Estimated by a model fitted to DFT

## t-ZrO2(101) with a Th(111) overlayer
estimated r²SCAN+rVV10 results
remark: this method failed a lab check: work of separation
work of interfacial separation: 1.88 J/m2